Source of all values: a machine-learned model estimating the named method's output, not calculations or measurements. Some random noise has been added.

The estimated r2SCAN+rVV10 result for the work of separation (relaxed, with the impurity staying on whichever surface gives the lower energy) of Au(111) on SnO2(101) (rutile structure) with 12.0 B atoms per square nanometre between them (remark: this method failed a lab check: a work of adhesion's change between two substrates) is 1.4 J/m2.
The estimated r2SCAN+rVV10 number for the relaxed film-substrate work of separation of the Sn(100)-on-rhombohedral MoB2-type MoB2(10-14) interface carrying 8.6 atoms/nm² of H (remark: this method has passed no lab check, and failed one on pairs that react) is 0.81 J/m².
For reference, the estimated r2SCAN energy of segregation (dopant at the optimal interface site minus dopant in the semiconductor) for the Zn_Si substitutional defect placed at the Ca (fcc)-on-Si(001) interface (remark: an idealized interface) is about -2.4 eV.
[estimated r2SCAN] The segregation energy (energy change on moving the dopant from inside the semiconductor to its most stable interface site) for the Sc interstitial at the boundary between SiGe(110) and a film of YSi (CrB type) (remark: an idealized interface) is about -1.8 eV.
For the first-neighbour pair formed by interstitial Li and one Nb atom in place of a host Ge atom in SiGe (F-43m), the pairing energy (isolated neutral defects minus neutral pair, positive if bound) expected from estimated HSE06 is about 0.81 eV.
Note on Pb(111) on Nb-ended aluminium diboride-type NbB2(0001) with 4.0 atoms/nm² of Mn trapped beneath the film (remark: this method has passed no lab check, and failed one on pairs that react): interfacial work of separation with estimated r2SCAN+rVV10 is about 3.0 J/m².
System: the Rh(001)/quartz-type SiO2(0001) interface after the addition of S at 12.6 atoms per nm² (remark: this method failed a lab check: a work of adhesion's change between two substrates); functional: estimated r2SCAN+rVV10; relaxed work of adhesion: 0.24 J/m2.
Property: defect binding energy (pair and separate parts all uncharged, positive means bound); system: a defect pair in diamond with one Hf atom in place of a host C atom next to Sb on a host lattice site; estimated HSE06 value: 0.6 eV.
Property: binding energy (drop in energy from two distant neutral defects to one neutral pair); system: In0.5Ga0.5As, with In and Ga in alternate (001) planes (the real alloy is mostly random) with a vacancy left by a missing Ga atom sitting right next to interstitial Co; estimated HSE06 value: 2.9 eV.
Density functional theory with estimated r2SCAN+rVV10 puts the relaxed separation work (lower of the values for leaving the impurity on the film or on the substrate) for Ta(110)/rock salt-type BaO(110) with Cl at 2.9 atoms per nm² between film and substrate (remark: this method failed a lab check: a work of adhesion's change between two substrates) at 1.7 J/m2.
We consider a single Na atom replacing Ge and P occupying one Si site in adjacent positions in the SiGe lattice, for which the estimated HSE06 neutral binding energy (referenced to the two isolated neutral defects, positive if pairing is favoured) is 2.2 eV.
